Estimated by a model fitted to DFT

Crystal, Method, Work of separation [J/m²]
monoclinic LiTa3O8(110) deposited on cubic Sr3BiN(110), ML-predicted r²SCAN+rVV10, 1.23